the GeMgMn₃W₃(3-1-21) surface (space group #146) was studied in ML-r2SCAN meta-GGA, where its surface energy equals 2.2 J/m².

Within ML-r2SCAN meta-GGA, the Lu₁₂NO₄₁PSn₁₁(010) surface (space group #8) is found to have a surface energy of 1.4 J/m².